## a-AlSiTiHfOx (Al:Si:Ti:Hf = 68:18:7:7)
ML-r2SCAN+rVV10 results
remark: a learned potential made the glass
formation energy: -3.21 eV/atom

## amorphous Sn71W15In14 oxide
ML-r2SCAN+rVV10 results
remark: a learned potential made the glass
formation energy: -1.82 eV/atom

## amorphous Y88Hf12 oxide
ML-r2SCAN+rVV10 results
remark: a learned potential made the glass
formation energy: -3.77 eV/atom

## a-Zr–C (47 at.% Zr and 53 at.% C, mass density 2.052 g cm⁻³)
ML-r2SCAN+rVV10 results
remark: a learned potential made the glass
formation energy: -0.36 eV/atom

## a-Al-La-Si-O-N (cation ratio Al:La:Si = 55:31:14, N/(N+O) = 0.48)
ML-r2SCAN+rVV10 results
remark: a learned potential made the glass
formation energy: -2.40 eV/atom

## amorphous Al54Sn24Ba22 oxide
ML-r2SCAN+rVV10 results
remark: a learned potential made the glass
formation energy: -2.82 eV/atom

## amorphous Cu33Si25Hf24Y18 oxide
ML-r2SCAN+rVV10 results
remark: a learned potential made the glass
formation energy: -2.97 eV/atom

## a-B₀.₂₆₁C₀.₇₃₉:H (8 at.% H, mass density 1.862 g cm⁻³)
ML-r2SCAN+rVV10 results
remark: a learned potential made the glass
formation energy: 0.40 eV/atom

## a-ZrBaHfOx (Zr:Ba:Hf = 38:33:29)
ML-r2SCAN+rVV10 results
remark: a learned potential made the glass
formation energy: -3.57 eV/atom

## a-SiB (atomic ratio Si:B = 58:42, mass density 2.215 g cm⁻³)
ML-r2SCAN+rVV10 results
remark: a learned potential made the glass
formation energy: 0.33 eV/atom

## amorphous zinc hafnium oxide (Hf/(Zn+Hf) = 0.12)
ML-r2SCAN+rVV10 results
remark: a learned potential made the glass
formation energy: -1.90 eV/atom

## a-Ti-Zr-O (cation ratio Ti:Zr = 87:13)
ML-r2SCAN+rVV10 results
remark: a learned potential made the glass
formation energy: -3.35 eV/atom

## amorphous Zr–B–P alloy (70 at.% Zr, 16 at.% B and 14 at.% P)
ML-DFT (r2SCAN) results
remark: a learned potential made the glass
formation energy: -0.50 eV/atom

## a-Ta–Sb–S (57 at.% Ta, 30 at.% Sb and 13 at.% S)
ML-r2SCAN+rVV10 results
remark: a learned potential made the glass
formation energy: -0.15 eV/atom

## a-Zn-Ga-In-O (cation ratio Zn:Ga:In = 71:24:5)
ML-r2SCAN+rVV10 results
remark: a learned potential made the glass
formation energy: -1.68 eV/atom

## a-Al-Si-O-N (cation ratio Al:Si = 70:30, N/(N+O) = 0.12)
ML-r2SCAN+rVV10 results
remark: a learned potential made the glass
formation energy: -2.87 eV/atom

## a-NbBiTiOx (Nb:Bi:Ti = 62:23:15)
ML-r2SCAN+rVV10 results
remark: a learned potential made the glass
formation energy: -2.66 eV/atom

## a-BC (atomic ratio B:C = 40:60, mass density 2.610 g cm⁻³)
ML-r2SCAN+rVV10 results
remark: a learned potential made the glass
formation energy: 0.45 eV/atom

## amorphous Bi83C17 oxide
ML-r2SCAN+rVV10 results
remark: a learned potential made the glass
formation energy: -1.43 eV/atom

## a-As–Te–Se (25 at.% As, 32 at.% Te and 43 at.% Se)
ML-r2SCAN+rVV10 results
remark: a learned potential made the glass
formation energy: 0.04 eV/atom

## a-Si-Te-O (cation ratio Si:Te = 90:10)
ML-r2SCAN+rVV10 results
remark: a learned potential made the glass
formation energy: -2.79 eV/atom

## a-Sb–Se–S (18 at.% Sb, 44 at.% Se and 38 at.% S)
ML-r2SCAN+rVV10 results
remark: a learned potential made the glass
formation energy: 0.00 eV/atom

## a-In–Ge–Se–S (28 at.% In, 18 at.% Ge, 28 at.% Se and 26 at.% S)
ML-r2SCAN+rVV10 results
remark: a learned potential made the glass
formation energy: -0.40 eV/atom

## amorphous Ge20S14Te44Ga22
ML-r2SCAN+rVV10 results
remark: a learned potential made the glass
formation energy: -0.22 eV/atom

## a-Zr-Hf-O-N (cation ratio Zr:Hf = 78:22, N/(N+O) = 0.27)
ML-r2SCAN+rVV10 results
remark: a learned potential made the glass
formation energy: -3.10 eV/atom

## a-P–H (67 at.% P and 33 at.% H, mass density 2.341 g cm⁻³)
ML-r2SCAN+rVV10 results
remark: a learned potential made the glass
formation energy: 0.23 eV/atom

## a-SnAlZrInOx (Sn:Al:Zr:In = 46:24:19:11)
ML-r2SCAN+rVV10 results
remark: a learned potential made the glass
formation energy: -2.44 eV/atom

## amorphous Zr44N30Al26
ML-DFT (r2SCAN) results
remark: a learned potential made the glass
formation energy: -1.03 eV/atom

## amorphous P48W39B13
ML-DFT (r2SCAN) results
remark: a learned potential made the glass
formation energy: -0.03 eV/atom

## amorphous Al34B33Fe33 oxynitride with 17% N
ML-r2SCAN+rVV10 results
remark: a learned potential made the glass
formation energy: -2.30 eV/atom

## a-LaTaOx (La:Ta = 65:35)
ML-r2SCAN+rVV10 results
remark: a learned potential made the glass
formation energy: -3.56 eV/atom

## a-P-Y-B-O-N (cation ratio P:Y:B = 47:30:23, N/(N+O) = 0.2)
ML-r2SCAN+rVV10 results
remark: a learned potential made the glass
formation energy: -2.60 eV/atom